Neural-network predictions for real and hypothetical materials (not simulated directly):

Crystal & Symmetry & Functional & Remark & Result \\
\hline
HfMo₂/ZnSe(110) Schottky junction & - & ML-r2SCAN with HSE06 band edges & this method failed a lab check & E_c − E_F at the interface 0.58 eV \\
Sr₉Ge₃P₁₂Ru₂ & Pnma & ML-HSE06 & - & predicted band-gap energy 0.54 eV \\